| crystal | symmetry | functional | ε2 at 1 eV excluding the intraband (Drude) term |
|---|---|---|---|
| O3Pt2Ga9 | P-4n2, #118 | ML-r²SCAN | 29.1 |
| intermetallic Sr3Ag2Au | Cmmm, #65 | ML-r²SCAN | 3.17 |
| silver gold antimonide Ag4Au4Sb | I4/mmm, #139 | ML-r²SCAN | 48.7 |
| SrInSi4Ag12Sn4 | P-4m2 | ML-r²SCAN | 35.5 |
| intermetallic LaMgPtIn3 | I4mm, #107 | ML-r²SCAN | 36.7 |
| intermetallic Ti2Co3Sn2 | R3m, #160 | ML-r²SCAN | 13.9 |
| Sc6Si3Ag10Pd6Rh9 | P63/mmc | ML-r²SCAN | 38.8 |
| ordered V2Si2.5Ge2.5Ag5 | R-3m, #166 | ML-r²SCAN | 35.3 |
| intermetallic CaCu2 | Imma, #74 | ML-r²SCAN | 25.5 |
| MgSc2InCu8 | Cmcm | ML-r²SCAN | 35.4 |
| intermetallic Tb5CuBi3 | C2/m, #12 | ML-r²SCAN | 18.7 |
| intermetallic TiWMn2 | Fmm2, #42 | ML-r²SCAN | 35.3 |
| intermetallic YOsIr | Amm2, #38 | ML-r²SCAN | 51.1 |
| intermetallic ZnAgBi2 | Pnma, #62 | ML-r²SCAN | 43.9 |
| intermetallic Sr3In3Ga2 | Cmcm, #63 | ML-r²SCAN | 24.1 |
| intermetallic NdCs2 | Pnma, #62 | ML-r²SCAN | 18.6 |